Surrogate-model predictions

[estimated r2SCAN] SiC (P63mc), Zn(C) diffusing via V(C) carrying total charge 0, 4H: migration barrier = 4.96 eV